Predictions of a model fitted to DFT for materials that may not exist.

With ML-HSE06, we obtain for orthorhombic O9 P2 Sb2 Tl2 (Pbcn) an electronic permittivity of 3.53.
With ML-r2SCAN and r2SCAN+rVV10, we obtain for Cs6K6CdHgS8 (P-1) an electronic permittivity of 3.55.
With ML-HSE06, we obtain for triclinic Ag1 C1 F8 Sc2 Y1 (P-1) an electronic permittivity of 2.77.
Calculations on ScZn3P3 (P63/mmc) with ML-HSE06 yield an electronic permittivity of 11.8.
With ML-HSE06, we obtain for monoclinic Ca2 Ga3 Hf1 S14 Si2 Y1 (C2) an electronic permittivity of 5.31.
With ML-r2SCAN and r2SCAN+rVV10, we obtain for AgZnAlTe3 (Cm) an electronic permittivity of 7.84.
Calculations on GaB4As5 (C2) with ML-r2SCAN and r2SCAN+rVV10 yield an electronic permittivity of 10.8.
With ML-HSE06, we obtain for orthorhombic Ca2 Co3 O5 (Immm) an electronic permittivity of 4.46.